Calculated results with some random noise added

With approximate HSE06, we obtain for fluorine at an oxygen site paired with an indium atom occupying a hafnium site in monoclinic HfO2 (remark: the host may rearrange around In_Hf(+1)) a binding energy for E_F pinned at the host's own trapped hole's level of 0.4 eV. With approximate DFT-HSE06, we obtain for vanadium (V, which isn't a vacancy) on Si's site next to a vacancy of C in 4H-SiC (space group P63mc) an association energy (vanadium$_{\mathrm{Si}}^{×}$ + V$_{\mathrm{C}}^{•}$ ⇌ (vanadium$_{\mathrm{Si}}$-V$_{\mathrm{C}}$)$^{•}$, positive = bound) of 2.14 eV. With approximate HSE06, we obtain for Ge on Al's site next to Zr on Al's site in wurtzite AlN (space group P63mc) a charge-conserving binding energy for Ge_Al(+1) + Zr_Al(+1) → Ge_Al–Zr_Al(+2) of -1.25 eV. With approximate HSE06, we obtain for a nearest-neighbor pair of an iron atom at an interstitial site and germanium on the silicon site in silicon an energy gain upon Ge_Si(0) + Fe_i(+1) → Ge_Si–Fe_i(+1) of -0.29 eV.